Estimated by a model fitted to DFT

crystal, functional, work of separation [J/m²]
P-4m2 Si3Ge(110) [diamond structure (100)] on Fm-3m Mg2Ge(111), estimated r2SCAN+rVV10, 1.54